Crystal; Symmetry; Functional; Result
CaSi2O5; Pnma; ML-r2SCAN, quasi-harmonic to first order; r²SCAN orientation-averaged coefficient of linear thermal expansion at 300 K 7.8 10⁻⁶/K
CaMgMo6S8; P1; ML-r2SCAN+rVV10; average linear thermal expansion coefficient at 300 K 9.9 10⁻⁶/K
Mg5Ge5Pd4Pt6; R3c; ML-r2SCAN, quasi-harmonic to first order; r²SCAN orientation-averaged coefficient of linear thermal expansion at 300 K 13.0 10⁻⁶/K
Hf5Si3; P63/mcm; ML-DFT-r2SCAN; average linear thermal expansion coefficient at 300 K 7.0 10⁻⁶/K
TlAlP2S6; P-31c; ML-r2SCAN+rVV10, quasi-harmonic to first order; r²SCAN orientation-averaged coefficient of linear thermal expansion at 300 K 16.4 10⁻⁶/K
BaAc2O4; Fd-3m; ML-r2SCAN, quasi-harmonic to first order; r²SCAN orientation-averaged coefficient of linear thermal expansion at 300 K 6.2 10⁻⁶/K
Mg2V4SiI3; Ibam; ML-r2SCAN, quasi-harmonic to first order; r²SCAN orientation-averaged coefficient of linear thermal expansion at 300 K 18.4 10⁻⁶/K
Cu6BiSb; P-6m2; ML-r2SCAN, quasi-harmonic to first order; r²SCAN orientation-averaged coefficient of linear thermal expansion at 300 K 22.4 10⁻⁶/K
Co2O; I4/mcm; ML-DFT-r2SCAN; average linear thermal expansion coefficient at 300 K 12.1 10⁻⁶/K
Ba2ZnCd6S9; P-3m1; ML-r2SCAN+rVV10, quasi-harmonic to first order; r²SCAN orientation-averaged coefficient of linear thermal expansion at 300 K 12.6 10⁻⁶/K
SrCoN3; Cmcm; ML-DFT-r2SCAN; average linear thermal expansion coefficient at 300 K 12.4 10⁻⁶/K
VAsO4F; Cmmm; ML-r2SCAN, quasi-harmonic to first order; r²SCAN orientation-averaged coefficient of linear thermal expansion at 300 K 8.3 10⁻⁶/K